Estimates for ideal, clean interfaces

## MnAl (001) (P4/mmm) on a MgBr2 (0001) (P-3m1) substrate
ML-r²SCAN+rVV10 results
remark: this method failed a lab check: work of separation
work of interfacial separation: 0.31 J/m²

## FeB (110) (Pnma) on a ScNiSb (100) (F-43m) substrate
ML-r²SCAN+rVV10 results
remark: this method failed a lab check: work of separation
work of interfacial separation: 2.5 J/m²